Surrogate-model predictions for known or invented materials (not first-principles results):

With ML-r²SCAN+rVV10 with HSE06 band edges, we obtain for an aluminum substitutional on silicon (Al_{Si}) in orthorhombic silicon diarsenide (Ibam, orthorhombic) (remark: further charges may be stable) a transition level above valence band (0/-1) of 0.1 eV.
Calculations on a potassium substitutional on barium (K_{Ba}) in tetragonal barium calcium tungstate (I4/m, tetragonal) with ML-DD-RSH-CAM (remark: further charges may be stable) yield a transition level above valence band (0/-1) of 1.8 eV.
With ML-HSE06, we obtain for interstitial oxygen (Oᵢ) in rhombohedral AgSr₂O₂F (R3̄m, rhombohedral) (remark: further charges may be stable) a transition level above valence band (0/-1) of 2.1 eV.
With ML-r²SCAN with HSE06 band edges, we obtain for a carbon substitutional on nitrogen (C_{N}) in orthorhombic YSi₃N₅ (P2₁2₁2₁, orthorhombic) (remark: further charges may be stable) a transition level above valence band (0/-1) of 1.8 eV.
With ML-DD-RSH-CAM, we obtain for S vacancy in InPS4 (I-4) (remark: further charges may be stable) a transition level above valence band (0/-1) of 3.0 eV.
Calculations on the hydrogen interstitial (Hᵢ) in monoclinic B₂O₂S (P2₁, monoclinic) with ML-DD-RSH-CAM (remark: further charges may be stable) yield a transition level above valence band (0/-1) of 3.9 eV.
With ML-DD-RSH-CAM, we obtain for an arsenic substitutional on silicon (As_{Si}) in monoclinic ordered TiPtSn₀.₅Si₀.₅ (Pm, monoclinic) (remark: further charges may be stable) a transition level above valence band (0/-1) of 1.3 eV.
With ML-r²SCAN with HSE06 band edges, we obtain for Ba on Cd's site in BaZnCdSiS4 (I-4) (remark: further charges may be stable) a transition level above valence band (0/-1) of 2.1 eV.
Calculations on F on O's site in CaMg(CO3)2 (R-3) with ML-r²SCAN with HSE06 band edges (remark: further charges may be stable) yield a transition level above valence band (0/-1) of 4.3 eV.
With ML-r²SCAN with HSE06 band edges, we obtain for a nitrogen substitutional on oxygen (N_{O}) in trigonal gallium orthophosphate (P3₁21, trigonal) (remark: further charges may be stable) a transition level above valence band (0/-1) of 3.4 eV.
Calculations on a lead substitutional on bismuth (Pb_{Bi}) in monoclinic Bi₂Sr₂O₅ (P2₁/m, monoclinic) with ML-r²SCAN with HSE06 band edges (remark: further charges may be stable) yield a transition level above valence band (0/-1) of 1.3 eV.
Calculations on a lithium substitutional on silver (Li_{Ag}) in orthorhombic VAgCaO₄ (Pnma, orthorhombic) with ML-r²SCAN with HSE06 band edges (remark: further charges may be stable) yield a transition level above valence band (0/-1) of 3.4 eV.